Surrogate-model predictions

Q: What does ML-r²SCAN+rVV10 give for Pnnm CaBr2(010) on Pnma BaCl2(100)?
A: The work of separation is 0.5 J/m².

Q: What does ML-r²SCAN+rVV10 give for Ni(111) on ReB2(10−10) (rhenium diboride structure) (remark: this method has passed no lab check, and failed one on pairs that react)?
A: The work of separation is 4.8 J/m².

Q: What does ML-r²SCAN+rVV10 give for the Cmc21 Sr2Nb2O7 (010)/Pn-3m Ag2O (110) interface?
A: The work of separation is 1 J/m².

Task: estimate the ML-r²SCAN+rVV10 result for Pb(001) on KTaO3(110) (cubic perovskite structure) (remark: this method failed a lab check: a work of adhesion's change between two substrates).
Answer: work of separation 0.4 J/m²

Task: estimate the ML-r²SCAN+rVV10 result for the I4/mmm Hf3Te2 (001)/Pm-3m SrTl (100) interface.
Answer: work of separation 1 J/m²

Q: What does ML-r²SCAN+rVV10 give for Pm-3m Ni3Si(100) on C2/m Gd3BiO3(20-1) (remark: this method failed a lab check: work of separation)?
A: The work of separation is 2.9 J/m².

Q: What does ML-r²SCAN+rVV10 give for the P63/mmc Cr2AlC (0001)/P63/mmc Ti (10-11) interface?
A: The work of separation is 5.1 J/m².

Task: estimate the ML-r²SCAN+rVV10 result for Fd-3m Bi2Ru2O7(100) on Fd-3m Bi2Ir2O7(100).
Answer: work of separation 3 J/m²

Task: estimate the ML-r²SCAN+rVV10 result for the Pm-3m HfRu (110)/Fd-3m Si (110) interface (remark: this method failed a lab check: work of separation).
Answer: work of separation 3.9 J/m²

Task: estimate the ML-r²SCAN+rVV10 result for P4/nmm BaHI(001) on Fm-3m Li2Te(110).
Answer: work of separation 0.2 J/m²

Task: estimate the ML-r²SCAN+rVV10 result for the Pnnm NiSb2 (010)/R-3c CaCO3 (10-14) interface (remark: this method failed a lab check: work of separation).
Answer: work of separation 0.3 J/m²

Task: estimate the ML-r²SCAN+rVV10 result for the P21/c TaON (100)/Fd-3m Y2Ti2O7 (100) interface.
Answer: work of separation 1.9 J/m²